Estimates for ideal, clean interfaces

When Ta$_2$C(10-10) deposited on InSbS$_3$(001) is calculated with estimated r2SCAN+rVV10 (remark: this method failed a lab check: work of separation), the work of separation (WoS) is 3.6 J/m2.

We ran estimated r2SCAN+rVV10 on P63/mmc Pt2Si3(0001) on P63/mmc InGaO3(10-10) (remark: this method failed a lab check: work of separation) and found that its work of separation (WoS) is 1.65 J/m2.

We ran estimated r2SCAN+rVV10 on the RuAl(110)–Al-ended Ti$_2$AlN(0001) (211 MAX type) interface (remark: this method has passed no lab check, and failed one on pairs that react) and found that its interfacial cleavage energy is 4.09 J/m2.

When the Zn(0001)–Nb$_2$C(0001) (anti-CdI2 type) interface is calculated with estimated r2SCAN+rVV10 (remark: this method has passed no lab check, and failed one on pairs that react), the interfacial cleavage energy is 3.39 J/m2.

When HoRh(100) deposited on Hf$_5$Ge$_3$(10-10) is calculated with estimated r2SCAN+rVV10, the work of separation (WoS) is 4.54 J/m2.

When P63/mmc Cd(0001) on P4/nmm Ta2Se(001) is calculated with estimated r2SCAN+rVV10, the work of separation (WoS) is 0.56 J/m2.

We ran estimated r2SCAN+rVV10 on Pm-3n Nb3Sn(100) on Cmcm YSi(001) and found that its work of separation (WoS) is 3.01 J/m2.

When NbSe$_2$(0001) deposited on PdTe(0001) is calculated with estimated r2SCAN+rVV10, the work of separation (WoS) is 0.96 J/m2.

We ran estimated r2SCAN+rVV10 on SrAgP(10-10) deposited on TlInSe$_2$(100) and found that its work of separation (WoS) is 0.66 J/m2.

When Na(100) deposited on ScGe(010) is calculated with estimated r2SCAN+rVV10, the work of separation (WoS) is 0.65 J/m2.

We ran estimated r2SCAN+rVV10 on Sr$_3$SnO(100) deposited on Pb$_3$O$_4$(100) (remark: this method failed a lab check: work of separation) and found that its work of separation (WoS) is 2.84 J/m2.

We ran estimated r2SCAN+rVV10 on P63/mmc PtSn(10-10) on R-3m CuRhO2(01-12) (remark: this method failed a lab check: work of separation) and found that its work of separation (WoS) is 1.47 J/m2.

We ran estimated r2SCAN+rVV10 on Pm-3m BaNbO3(100) on R-3m RbHoS2(0001) (remark: this method failed a lab check: work of separation) and found that its work of separation (WoS) is 0.49 J/m2.

We ran estimated r2SCAN+rVV10 on Na(110) on C-ended W2C(110) (ζ-Fe2N structure) (remark: this method has passed no lab check, and failed one on pairs that react) and found that its interfacial cleavage energy is 1.46 J/m2.

We ran estimated r2SCAN+rVV10 on the TiAl(101)–VN(001) (rock salt type) interface (remark: this method has passed no lab check, and failed one on pairs that react) and found that its interfacial cleavage energy is 2.48 J/m2.

We ran estimated r2SCAN+rVV10 on Ir$_3$Ge$_7$(100) deposited on YGe$_3$(010) and found that its work of separation (WoS) is 2.72 J/m2.

We ran estimated r2SCAN+rVV10 on Cu$_2$O(110) deposited on CuCl(110) and found that its work of separation (WoS) is 0.87 J/m2.

When Co$_2$FeSi(100) deposited on Si(111) is calculated with estimated r2SCAN+rVV10 (remark: this method failed a lab check: work of separation), the work of separation (WoS) is 3.4 J/m2.

When hexagonal Co(10-11) deposited on YMg(111) is calculated with estimated r2SCAN+rVV10, the work of separation (WoS) is 3.01 J/m2.

When hexagonal La(0001) deposited on Nb$_3$Au(111) is calculated with estimated r2SCAN+rVV10, the work of separation (WoS) is 2.97 J/m2.

When V$_5$Si$_3$(110) deposited on Ni$_2$B(101) is calculated with estimated r2SCAN+rVV10, the work of separation (WoS) is 5.14 J/m2.

When P4/mmm FePd(001) on C2/m TaAs2(10-1) is calculated with estimated r2SCAN+rVV10, the work of separation (WoS) is 2.76 J/m2.

We ran estimated r2SCAN+rVV10 on Na(100) deposited on Fe$_2$B(101) and found that its work of separation (WoS) is 1.17 J/m2.

We ran estimated r2SCAN+rVV10 on Pt$_2$Ge(11-21) deposited on Ru$_5$Si$_3$(100) and found that its work of separation (WoS) is 3.88 J/m2.